trivanadium silicide on diamond(001) | ML-r2SCAN with HSE06 band edges (remark: this method failed a lab check) | electron barrier 3.73 eV
film of Si0.9Nb0.1O2.05 on Si3Ge | ML-r2SCAN with hybrid band edges (remark: a learned potential made the glass; this method failed a lab check) | electron barrier 2.34 eV
orthorhombic BeN4Ta2(130) (Cmcm), from the bulk band edges | ML-hybrid DFT (HSE06) | ionization potential 5.69 eV
Y2In on AlGaN2(000-1) | ML-r2SCAN with HSE06 band edges (remark: this method failed a lab check) | electron barrier 1.83 eV
amorphous SiYOxNy (Si:Y = 80:20, O:N = 22:78) | ML-r2SCAN+rVV10 (remark: a learned potential made the glass) | density 3.50 g/cm³
orthorhombic AsO5V (Pnma) | ML-DFT (r2SCAN) | electronic permittivity 4.06
orthorhombic Ge5O22Sn10 (Pbca) | ML-DFT (r2SCAN) | bulk modulus 46.4 GPa
amorphous Ta0.57Ti0.35Zr0.08 | ML-DFT (r2SCAN) (remark: a learned potential made the glass) | formation energy 0.17 eV/atom
crystalline Zr3Nb in contact with zirconia | ML-DFT (r2SCAN) (remark: a learned potential made the glass) | unrelaxed work of separation 4.27 J/m²
amorphous B41Si59 at 2.061 g/cm³ | ML-r2SCAN+rVV10 (remark: a learned potential made the glass) | Young's modulus 115 GPa
tetragonal Au2S2Sr (I41/amd), P atom occupying a S lattice site (PS) | ML-r2SCAN+rVV10 with HSE06 band edges (remark: further charges may be stable) | transition level above valence band (0/-1) 0.95 eV
orthorhombic CaIn4S7 (Pmn21), In antisite on the Ca site (InCa) | ML-hybrid DFT (HSE06) (remark: further charges may be stable) | transition level above valence band (+1/0) 1.87 eV
amorphous SiO2-ZrO2-CaO (molar ratio 79:16:5) | ML-r2SCAN+rVV10 (remark: a learned potential made the glass) | density 2.69 g/cm³
interface of KSb0.5Ta0.5O3 with lead metastannate, strained to AgTaO3 (001) | an ML model of a dielectric-dependent hybrid + spin-orbit coupling (remark: this method failed a lab check) | hole barrier from the first layer into the second -1.09 eV
orthorhombic Ba2La2O9Si2 (C222) | ML-DFT (r2SCAN) (remark: without LO-TO splitting) | highest zone-center phonon 951 cm-1
platinum(110) contact to 1L-TiS3 | ML-r2SCAN+rVV10 | unrelaxed work of separation 2.06 J/m²
tetragonal Mo2N5Rb3 (I41) | ML-DFT (r2SCAN) | bulk modulus 35.1 GPa
Li2VCoH6 (Fm-3m), (111) surface | ML-r2SCAN+rVV10 | surface energy 0.97 J/m2
Ag2ZnGeS4 (I-4), (110) surface, from the bulk band edges | ML-DFT (r2SCAN) | ionization potential 6.28 eV
indium(110) (I4/mmm)/tin monoxide (001) (P4/nmm) | ML-r2SCAN+rVV10 with HSE06 band edges (remark: this method failed a lab check) | electron barrier -0.19 eV
amorphous Sn0.63Al0.26Ga0.08Zn0.03O1.8 | ML-r2SCAN+rVV10 (remark: a learned potential made the glass) | Young's modulus 139 GPa
thallium bromide (110) (Pm-3m)/RbDyO2(0001) (R-3m) | ML-r2SCAN+rVV10 with HSE06 band edges (remark: 4f levels left out) | valence offset (film less substrate) -1.58 eV
interface of Al0.0625Ga0.9375As0.4375P0.5625 with In0.5Ga0.5As0.75P0.25, strained to GaAs (001) | ML-HSE06 + spin-orbit coupling (remark: this method failed a lab check) | electron barrier from the first layer into the second -0.47 eV
AuSn on SiGe(001) | ML-DFT (r2SCAN) | interface energy 0.69 J/m²